Sr3CuPtO6 [R-3c] / ML-r²SCAN+U (remark: without LO-TO splitting) / highest Γ-point phonon frequency: 616 cm-1
(110)-oriented C4H9N3O6 surface [P1] / ML-r2SCAN / surface energy per unit area: 0.15 J m-2
W(110) on Sr-ended SrSnO3(010) (orthorhombic perovskite structure) / ML-r²SCAN+rVV10 with HSE06 band edges / n-SBH: -0.17 eV
1L-SnS2 supported on tantalum(100) / ML-r²SCAN+rVV10 / unrelaxed work of adhesion: 8.74 J m-2
(010)-oriented CaAgPO4 surface [Cmcm] / ML-RPBE / E_ads(H) from RPBE: 0.81 eV
Y4Cu2P2Se2O19 [Fdd2] / ML-r2SCAN / high-frequency dielectric constant: 3.56
Sr [I41/amd], dilute Bi solute / ML-r2SCAN / solution energy E_sol (elemental solute reference): -2.18 eV
1L-WSi2N4 supported on ruthenium dioxide (110) / ML-r²SCAN+rVV10 with HSE06 band edges (remark: this method failed a lab check) / n-SBH: 2.06 eV
Ba2LuCdSbO7 [P-1] / ML-HSE06 / estimated band-gap energy: 4.03 eV
Sr2AgAuO4 [C2/m], (11-2) surface / ML-r2SCAN / IP: 4.53 eV
BaInGaO4 [I-4] / ML-r2SCAN / m_e*: 0.40 mₑ
SrAs2O6 [P-31m] / ML-r²SCAN, quasi-harmonic to first order / α_V/3 at 300 K (r2SCAN): 5.8 ppm/°C
35.6Al2O3-48.5HfO2-15.9Y2O3 glass (mol%) / ML-r²SCAN+rVV10 (remark: a learned potential made the glass) / E: 140 GPa
amorphous Ni26In11Te37Se26 / ML-r²SCAN+rVV10 (remark: a learned potential made the glass) / material density: 5.80 g/cc
CsAsSe3 [P21] / ML-r²SCAN+rVV10 / formation enthalpy: -0.60 eV atom⁻¹
D03 triiron aluminide (111) grown on fcc aluminum(100) / ML-r²SCAN+rVV10 (remark: this method failed a lab check) / ideal work of separation (W_sep): 3.98 J m-2